monoclinic Sr₂Sn₂I₆O (001) in C2/m | ML-r2SCAN+rVV10 | surface energy 0.12 J/m²
triclinic C₁₀H₁₂La₂O₁₄ in P-1 | ML-r2SCAN+rVV10 | mean electron mass 9.4 electron masses
monolayer PbI2 on Co(0001) | ML-r2SCAN+rVV10 | unrelaxed work of separation 0.59 J/m²
rhombohedral Sr₂GaSbO₆ (11-23) in R-3 | ML-r2SCAN | surface energy 1.44 J/m²